| Crystal | Space group | Theory | Remark | Result |
|---|---|---|---|---|
| K0.5Ag0.5TaO3/PbZrO3 on PbSnO3(001) | - | an ML model of a dielectric-dependent hybrid + SOC | this method failed a lab check | hole barrier from the first layer into the second layer -0.64 eV |
| orthorhombic PtInTe | Pbca | ML-r²SCAN+rVV10 | - | formation enthalpy -0.54 eV per atom |